Rough figures, taken from calculations and perturbed at random.

Here the charge-state transition level (+1/0) referenced to the VBM for O on N's site next to Zn on Al's site in wurtzite AlN (P63mc) is given by approximate HSE06 hybrid DFT as about -0.7 eV.
Method: approximate HSE06 hybrid DFT; property: charge-state transition level (0/−2) under the CBM; structure: a defect pair of a hydrogen interstitial defect and a hydrogen interstitial defect (Hᵢ–Hᵢ) in hexagonal La₂O₃; value: about 1.7 eV.
The interfacial segregation energy relative to bulk In₀.₅Ga₀.₅As that approximate HSE06 hybrid DFT assigns to interfacial Al occupying Ga or In lattice sites in the In₀.₅Ga₀.₅As/InP(001) heterostructure (areal density 1.43 × 10¹⁴ cm⁻²) is -0.2 eV.
The predicted energy at the substitutional site in the third Si atomic layer relative to the main interface site for Sn_Ge or Sn_Si at the Ge/Si(001) interface (areal density 1.69 × 10¹⁴ cm⁻²), using approximate r2SCAN meta-GGA, is 0.09 eV.
Property: E_bind (neutral defects, positive = bound); system: a defect pair of a gallium-site vacancy and a hydrogen interstitial defect (V(Ga)–Hᵢ) in β-Ga₂O₃ (C2/m) (remark: v_Ga–H_i can rearrange into a lower defect; v_Ga can rearrange into a lower defect); approximate HSE06 hybrid DFT value: about 4.65 eV.
If you need the valence band offset Ev(bottom layer) − Ev(top layer) for MgAl2Se4 on Bi2Se3 (remark: unreliable, as it has next to no gap; this method failed a lab check: barrier for holes), approximate r2SCAN+rVV10 with HSE06 band edges gives about -0.54 eV.
At the approximate HSE06 hybrid DFT level, the energy of an interstitial in bulk Si₀.₅Ge₀.₅ relative to the main interface site for Br in an interfacial interstitial site of the Si₀.₅Ge₀.₅/Si(001) heterostructure (areal density 1.69 × 10¹⁴ cm⁻²) (remark: the alloy is an ordered stand-in) is -0.01 eV.
